Within ML-DFT-r2SCAN, In2Tc5Pt2 [I4mm, tetragonal] is found to have a B_0 of 212 GPa.

The (Zn_Y + Y_Zn) defect complex in Pd3ZnY2 [Amm2, orthorhombic] (charge: 0) was studied in ML-DFT-r2SCAN, where its formation energy of a close antisite pair equals 1.47 eV.

Within ML-r²SCAN+rVV10 with HSE06 band edges, the ML platinum ditelluride/antimony(0001) interface (remark: this method failed a lab check) is found to have an n-SBH of 0.41 eV.

Ni3InO6 [C2/m, monoclinic] was studied in ML-DFT-r2SCAN, where its B_0 equals 153 GPa.

Within ML-r²SCAN with HSE06 band edges, a ZrAg/AlGaN2(000-1) Schottky junction (remark: this method failed a lab check) is found to have an n-SBH of 1.67 eV.

crystalline HfW in contact with a-HfSiO4 was studied in ML-DFT-r2SCAN (remark: a learned potential made the glass), where its work of separation W_sep without relaxation equals 2.94 J/m^2.

Within ML-r²SCAN+rVV10, amorphous Ga49Zn28In14Sn9 oxide (remark: a learned potential made the glass) is found to have a Young modulus of 109 GPa.

Within ML-DFT-r2SCAN, amorphous calcium-cobalt-niobium-phosphorus (33 at.% Ca, 32 at.% Co, 14 at.% Nb and 21 at.% P) (remark: a learned potential made the glass) is found to have a ΔE_f of -0.30 eV atom⁻¹.

Within an ML model of the study of a defect (r²SCAN, against HSE06's band edges), Br on Se's site in AgBSe2 [I-42d] (remark: further charges may be stable) is found to have an E_form (mid-gap Fermi level, growth conditions favoring the defect) of 2.23 eV.

a Ta3Sn/germanium(100) Schottky junction was studied in ML-DFT-r2SCAN, where its interface energy per unit area equals 0.80 J/m^2.

R-3m Cs2O(0001) on Pnma YCuS2(100) was studied in ML-r²SCAN+rVV10 with HSE06 band edges, where its hole barrier from Cs2O into YCuS2 equals 2.02 eV.

Cr4YCaSrSi4 [Cmmm, orthorhombic] was studied in ML-DFT-r2SCAN, where its estimated bandgap equals 0.00 eV.

Within ML-DFT-r2SCAN, the (Si_Ta + Ta_Si) defect complex in tantalum disilicide [Cmcm, orthorhombic] (charge: 0) is found to have a formation energy of a close antisite pair of 4.11 eV.

Within ML-DFT-HSE06, a vacant oxygen site (Va_O) in Al4GeO4 [Cmc2_1, orthorhombic] (remark: further charges may be stable) is found to have an acceptor level (0/-) above E_v of 3.34 eV.

Ti3La in contact with a-HfO2 was studied in ML-DFT-r2SCAN (remark: a learned potential made the glass), where its work of separation W_sep without relaxation equals 3.23 J/m^2.

LaGa0.5Lu0.5O3/BaTiO3 on LaGaO3(001) was studied in an ML model of a dielectric-dependent hybrid + SOC (remark: this method failed a lab check), where its hole barrier from LaGa0.5Lu0.5O3 into BaTiO3 equals 0.06 eV.

Within ML-DFT-r2SCAN, a neutral Sr vacancy in Sr7H12Br2 [P-6] (Sr-rich) is found to have an E_form of 5.03 eV.

Cd3Hf in contact with a-SiO2 was studied in ML-DFT-r2SCAN (remark: a learned potential made the glass), where its work of separation W_sep without relaxation equals 0.29 J/m^2.

Within ML-DFT-r2SCAN, Rh in dilute solid solution in face-centered cubic gold is found to have a dissolution energy from the elemental solute of 0.53 eV.

A (301)-oriented surface of Ag2SrSe2 [I4/mmm, tetragonal] was studied in ML-r²SCAN+rVV10, where its ionization energy equals 4.70 eV.

Within ML-DFT-r2SCAN, AlGaBi2O6 [P2_1/c, monoclinic] is found to have a high-frequency dielectric constant of 6.09.

The (110) surface of Ba2AlSbO6 [Fm-3m] was studied in ML-DFT-r2SCAN, where its ionization energy equals 5.91 eV.

AlIn in contact with a-HfO2 was studied in ML-DFT-r2SCAN (remark: a learned potential made the glass; this method failed a lab check), where its eWF equals 3.60 eV.

amorphous Ge/Si-doped Ta2O5 (7 cation % Ge and 3 cation % Si) was studied in ML-r²SCAN with HSE06's shift (remark: a learned potential made the glass; this method failed a lab check), where its estimated optical band gap E_g from the Tauc plot equals 4.72 eV.